{"compound": "orthorhombic LaGa9Pd12Rh", "space_group": "Immm", "method": "ML-r2SCAN", "estimated Eg [eV]": 0.00}
{"compound": "tetragonal AlCu2Zn5", "space_group": "I4/mmm", "method": "ML-r2SCAN", "estimated Eg [eV]": 0.00}